ML estimates for real and hypothetical materials (not first-principles results):

[ML-r2SCAN+rVV10] film of Fm-3m SrS(100) on Pnma LaCrO3(001) (remark: this method failed a lab check): work of separation = 0.9 J/m²
[ML-r2SCAN+rVV10] Fd-3m C(100) on P21/c MoO2(100), fit 2 (remark: this method failed a lab check): work of separation = 3.1 J/m²
[ML-r2SCAN+rVV10] film of P63/mmc Ti2GaC(0001) on P63/mmc YCuO2(11-20) (remark: this method failed a lab check): work of separation = 3.0 J/m²
[ML-r2SCAN+rVV10] film of I4/mmm Na4OI2(001) on F-43m TmNiSb(110), coincidence cell 2 (remark: this method failed a lab check): work of separation = 0.5 J/m²
[ML-r2SCAN+rVV10] film of Pm-3m NbO(110) on Pnma SrRuO3(010) (remark: this method failed a lab check): work of separation = 4.4 J/m²
[ML-r2SCAN+rVV10] Immm Rb2PtS2(011) on P-4m2 InGaSb2(100) [zincblende (110)] (remark: this method failed a lab check): work of separation = 0.3 J/m²
[ML-r2SCAN+rVV10] Pnnm CaCl2(010) on P21/c Pb2O3(10-1) (remark: this method failed a lab check): work of separation = 0.8 J/m²
[ML-r2SCAN+rVV10] film of C2/c Y2SiO5(11-1) on F-43m ZnSe(110) (remark: this method failed a lab check): work of separation = 0.8 J/m²
[ML-r2SCAN+rVV10] film of P61 In2Se3(10-10) on Pm-3m LaZn(111) (remark: this method failed a lab check): work of separation = 2.4 J/m²
[ML-r2SCAN+rVV10] film of P4/mmm CoPt(100) on P4/mmm TiAlN2(001) [rock salt (100)] (remark: this method failed a lab check): work of separation = 3.6 J/m²
[ML-r2SCAN+rVV10] film of I222 Ag2BaSnS4(010) on Fd-3m Si(111) (remark: this method failed a lab check): work of separation = 1.7 J/m²
[ML-r2SCAN+rVV10] film of Pm-3m ErMg(100) on I41/amd Sn(110), coincidence cell 2 (remark: this method failed a lab check): work of separation = 2.7 J/m²
[ML-r2SCAN+rVV10] film of Fddd TiGe2(001) on P6/mmm LaZn5(0001) (remark: this method failed a lab check): work of separation = 2.7 J/m²
[ML-r2SCAN+rVV10] film of P63/mmc Os(0001) on R-3m CdCl2(0001) (remark: this method failed a lab check): work of separation = 0.4 J/m²
[ML-r2SCAN+rVV10] film of I4/mcm CuAl2(101) on P63mc PbI2(0001) [4H polytype] (remark: this method failed a lab check): work of separation = 0.3 J/m²
[ML-r2SCAN+rVV10] film of P4/mmm TiAl(110) on I41md NbP(001) (remark: this method failed a lab check): work of separation = 4.0 J/m²
[ML-r2SCAN+rVV10] P6422 TaSi2(0001) on Fm-3m SrS(100) (remark: this method failed a lab check): work of separation = 0.9 J/m²
[ML-r2SCAN+rVV10] film of Pm-3m CsPbBr3(110) on I4/mmm Ba2SnO4(001) (remark: this method failed a lab check): work of separation = 0.4 J/m²
[ML-r2SCAN+rVV10] film of P21/m ZrTe3(001) on P-3m1 BaMg2Bi2(10-11) (remark: this method failed a lab check): work of separation = 0.5 J/m²
[ML-r2SCAN+rVV10] R-3m CaCN2(01-12) on F-43m AlP(100) (remark: this method failed a lab check): work of separation = 1.0 J/m²
[ML-r2SCAN+rVV10] film of P-3m1 MgCl2(0001) on F-43m GaAs(111)A, coincidence cell 2 (remark: this method failed a lab check): work of separation = 0.2 J/m²
[ML-r2SCAN+rVV10] film of Pm-3m FeCo(110) on Fm-3m CaS(100) (remark: this method failed a lab check): work of separation = 1.1 J/m²
[ML-r2SCAN+rVV10] film of P-3m1 ZrTe2(0001) on F-43m ZnTe(110) (remark: this method failed a lab check): work of separation = 0.2 J/m²
[ML-r2SCAN+rVV10] Pnma PtSi(011) on Pbam PbZrO3(011) (remark: this method failed a lab check): work of separation = 1.6 J/m²
[ML-r2SCAN+rVV10] film of Pa-3 CuS2(110) on I-42m Zr3GeO8(001) (remark: this method failed a lab check): work of separation = 0.6 J/m²
[ML-r2SCAN+rVV10] film of Cmcm SrSn(010) on Pnma PtSi(100) (remark: this method failed a lab check): work of separation = 1.8 J/m²
[ML-r2SCAN+rVV10] P2/c ZnWO4(010) on P6/mmm NbB2(0001), fit 2 (remark: this method failed a lab check): work of separation = 2.6 J/m²
[ML-r2SCAN+rVV10] film of Im-3m Na(110) on R3m InSe(0001) (remark: this method failed a lab check): work of separation = 0.6 J/m²
[ML-r2SCAN+rVV10] film of Im-3m Li(110) on Pna21 CdP2(100) (remark: this method failed a lab check): work of separation = 1.3 J/m²
[ML-r2SCAN+rVV10] film of Fd-3m Si(100) on P4/nmm GaOF(001) (remark: this method failed a lab check): work of separation = 0.9 J/m²
[ML-r2SCAN+rVV10] film of Fm-3m Pt(111) on Pnnm InS(100) (remark: this method failed a lab check): work of separation = 1.7 J/m²
[ML-r2SCAN+rVV10] film of P2/c ZnWO4(010) on Pm-3m ZrRu(110), coincidence cell 2 (remark: this method failed a lab check): work of separation = 2.1 J/m²